Reminder to self: ML-estimated formation enthalpy of cubic Rb2NaLaBr6 [Fm-3m] = -2.2 eV/atom. Reminder to self: ML-estimated a-axis lattice constant of trigonal Rb2In6Sn3Te14 (space group P-3m1) = 4.462 Å. Reminder to self: ML-estimated volume per atom of Lu4Ga2O9 = 13.3 Å³. Reminder to self: ML-estimated longitudinal sound velocity of V0.1Te0.9 = 2239 m/s. Reminder to self: ML-estimated room-temperature thermal conductivity of trigonal CaBe2Bi2 (P-3m1) = 0.0382 W/(cm K). Reminder to self: ML-estimated highest optical phonon frequency of K2Mn2Fe3F12 = 515 cm-1. Reminder to self: ML-estimated Poisson ratio of Ge2BS = 0.23. Reminder to self: ML-estimated modulus of compression of V2CuS6 = 260 GPa. Reminder to self: ML-estimated formation enthalpy of RbCeBiF7 = -3.4 eV/atom. Reminder to self: ML-estimated volume per atom of YP2H6NO8 = 10.6 Å³. Reminder to self: ML-estimated indentation hardness of KLa6PrGa10O26 = 9 GPa. Reminder to self: ML-estimated volume per atom of Co2AgSe3 = 18.6 Å³.